{"formula": "Fe-Ni-Sn compound Fe₂Ni₉Sn", "sg": "P4/mmm", "xc": "ML-DFT-r2SCAN", "Drude plasma energy ħΩ_p [eV]": 4.16}
{"formula": "Ni₂CaSiAs", "sg": "I4mm", "xc": "ML-DFT-r2SCAN", "r2SCAN plasma frequency [eV]": 4.61}
{"formula": "W2ReSi6", "sg": "Fmmm", "xc": "ML-DFT-r2SCAN", "Drude plasma energy ħΩ_p [eV]": 3.10}
{"formula": "BiBe₆Na₂Cs₈F₂₈", "sg": "Im-3m", "xc": "ML-DFT-r2SCAN", "Drude plasma energy ħΩ_p [eV]": 0.28}
{"formula": "Ru₂LaSiN", "sg": "Cmcm", "xc": "ML-DFT-r2SCAN", "Drude plasma energy ħΩ_p [eV]": 3.19}
{"formula": "La-Cr-Pt-Rh compound La₉Cr₁₆Pt₃Rh₈", "sg": "Cm", "xc": "ML-DFT-r2SCAN", "Drude plasma energy ħΩ_p [eV]": 1.49}
{"formula": "Na-Ba-Y compound Na₃BaY₃", "sg": "P-6m2", "xc": "ML-r²SCAN, from the Fermi surface", "mean intraband plasma frequency [eV]": 1.51}
{"formula": "Li₂Mn₃Al₃B₁₆ (lithium manganese aluminum boride)", "sg": "P6/mmm", "xc": "ML-DFT-r2SCAN", "Drude plasma energy ħΩ_p [eV]": 2.98}
{"formula": "Zr-Ti-Cu-Pd compound ZrTiCuPd₃", "sg": "P1", "xc": "ML-DFT-r2SCAN", "Drude plasma energy ħΩ_p [eV]": 3.10}
{"formula": "PtBi₃Ge₂O₁₁", "sg": "P222", "xc": "ML-DFT-r2SCAN", "Drude plasma energy ħΩ_p [eV]": 0.80}
{"formula": "Lu₃Rh₂IrGe₃ (lutetium rhodium iridium germanide)", "sg": "P-62m", "xc": "ML-DFT-r2SCAN", "Drude plasma energy ħΩ_p [eV]": 3.87}
{"formula": "La-Pt-Al compound La₃Pt₅Al₆", "sg": "Pmmn", "xc": "ML-DFT-r2SCAN", "Drude plasma energy ħΩ_p [eV]": 3.19}
{"formula": "Sc2Ni5Ga", "sg": "Pbam", "xc": "ML-DFT-r2SCAN", "Drude plasma energy ħΩ_p [eV]": 2.79}
{"formula": "Y4Zn3", "sg": "R-3m", "xc": "ML-DFT-r2SCAN", "Drude plasma energy ħΩ_p [eV]": 2.75}
{"formula": "ZrNb2Pd9", "sg": "I4/mmm", "xc": "ML-DFT-r2SCAN", "Drude plasma energy ħΩ_p [eV]": 3.82}
{"formula": "Ba₃Al₂Ge₂ (barium aluminum germanide)", "sg": "Immm", "xc": "ML-DFT-r2SCAN", "Drude plasma energy ħΩ_p [eV]": 2.03}